In place of calculations or measurements, all entries below give a machine-learned model's estimate of what the named method would yield. Some random noise has been added.

System: the V(110)/NaF(001) (rock salt structure) junction incorporating C at 9.6 atoms per nm² (remark: this method failed a lab check: a work of adhesion's change between two substrates); functional: surrogate r2SCAN+rVV10; work of separation after relaxation: 0.51 J/m2.
Within the surrogate r2SCAN approximation, the segregation energy (final minus initial energy as the dopant leaves the semiconductor interior for the best interface site) for the Hf_i defect in the interfacial region of HfGe2 (C49)/Si(110) (remark: an idealized interface) takes the value -2.7 eV.
If you need the interfacial work of separation (both surfaces relaxed, impurity retained by the one that binds it more strongly) for the Ca(111)/FeB-type TiSi(210) boundary decorated with 0.91 ML of N (remark: not checked against measurements), surrogate r2SCAN gives 2.1 J/m2.
Checked the surrogate r2SCAN+rVV10 separation energy per unit area (after relaxation, impurity kept on the side that minimizes the energy) for Fe(110) on B-ended aluminium diboride-type TiB2(0001) with an amount of C equivalent to 0.33 ML where the two meet (remark: this method has passed no lab check, and failed one on pairs that react) and got 4.4 J/m².
[surrogate r2SCAN] The bulk-to-interface segregation energy for an interstitial O atom at the ZrPt3/Si(111) interface (remark: an idealized interface) is about -1.0 eV.
For Cu on a host lattice site and Sr at a site normally held by Ge on neighbouring sites in Ge (Fd-3m), the binding energy (cost of moving the two defects far apart, all species neutral) expected from surrogate HSE06 is 1.9 eV.
Entry for a defect pair in germanium with one Ni atom in an interstitial position next to Ti on the Ge sublattice: surrogate HSE06 pair binding energy (neutral charge states, negative if unbound) = about 2.2 eV.
Our surrogate r2SCAN estimate of the relaxed work of adhesion for an interface holding 4.3 B atoms per square nanometre between Al(001) and TaSi2(11-21) (C40 structure) (remark: not checked against measurements) is 2.0 J/m².
